# Learned estimates of DFT results for known or invented materials

## WPd₈Ir₄Ni₂Nb₉ (space group P4/mmm, tetragonal)
ML-r²SCAN, quasi-harmonic to first order results
mean linear thermal expansion coefficient at 300 K from r2SCAN: 8.1 ×10⁻⁶ K⁻¹

## PdUAs₂ (space group P4/nmm, tetragonal)
ML-r²SCAN results
plasma frequency: 2.73 eV

## SnTl₂Te₃ (space group C2/c, monoclinic)
ML-r²SCAN+rVV10 results
predicted E_gap: 0.15 eV

## interface between largely disordered CrZr and Al₂O₃, interfacial oxygen 4.5 nm⁻²
ML-r²SCAN results
remark: a learned potential made the glass
work of separation W_sep without relaxation: 3.10 J/m2

## Fe₂Ge (space group Pnma, orthorhombic)
ML-r²SCAN results
remark: without LO-TO splitting
ω_max(Γ): 297 cm⁻¹

## CaAg/AlGaSb₂ (001)
ML-r²SCAN results
energy per unit interface area: -1.01 J/m2

## V6Zn2CO (space group Fm-3m)
ML-r²SCAN results
bulk modulus: 180 GPa

## amorphous Si0.5Sn0.5O1.71N0.19 on GaN
ML-r²SCAN with hybrid band edges results
remark: a learned potential made the glass; this method failed a lab check
conduction band offset (CBO, barrier for electrons): 0.55 eV

## Ga₈V₁₁ (space group Pnma, orthorhombic)
ML-r²SCAN results
predicted E_gap: 0.00 eV

## amorphous Si–Ta–O–N (19.9 at.% Si, 14.4 at.% Ta, 45.3 at.% O and 20.4 at.% N)
ML-HSE06 results
remark: a learned potential made the glass
predicted band gap including tail states: 3.32 eV

## Co₂Mg₃Sm₄ (space group P2/m, monoclinic)
ML-r²SCAN results
remark: 4f levels left out
predicted E_gap: 0.00 eV

## TmNi₄B (space group P6/mmm, hexagonal), interchange of one Ni atom and one Tm atom, charge: 0
ML-r²SCAN results
close anti-site pair energy: 3.81 eV

## amorphous Sb77Sn14Si9 oxide
ML-r²SCAN results
remark: a learned potential made the glass
static dielectric constant: 13.8

## Ta (100) contact to ML MoTe₂
ML-r²SCAN+rVV10 results
ideal work of separation (unrelaxed): 1.91 J/m2

## ordered Ge₀.₅Sn₀.₅O₂(112) surface (space group I4₁md, tetragonal), from the bulk band edges
ML-HSE06 results
E_vac − E_VBM: 8.89 eV

## C14H14Cl8CdO2 (space group P21/c)
ML-r²SCAN+rVV10 results
bulk modulus: 12.5 GPa

## SnCuS₃ (space group C2/m, monoclinic)
ML-r²SCAN results
bulk modulus: 31.7 GPa

## Ni₂₄Zr₇Ba (space group P-3, trigonal)
ML-r²SCAN results
average linear thermal expansion coefficient at 300 K: 10.6 ×10⁻⁶ K⁻¹

## KAsO₂ (space group Pbcm, orthorhombic), T/K = 300
ML-r²SCAN results
lattice thermal conductivity without isotope scattering: 2.27 W/(m K)

## NaYO₂ (space group P4₂/mcm, tetragonal)
ML-HSE06 results
predicted E_gap: 5.16 eV

## MoAs₂O₈ (space group P-1, triclinic)
ML-HSE06 results
predicted E_gap: 3.61 eV

## two-layer LiClO₂F₄
ML-r²SCAN+rVV10 results
remark: this method failed a lab check
energy per unit area required to separate the layers: 0.211 J/m2

## Cu(111) on LiGaO2(010) (β-NaFeO2 structure)
ML-r²SCAN+rVV10 results
remark: this method failed a lab check
reversible work per unit area to separate the interface into two free surfaces: 1.25 J/m2

## PbS (100)/BaS (100) heterojunction
ML-r²SCAN+rVV10 with HSE06 band edges results
ΔEv (PbS relative to BaS): 1.57 eV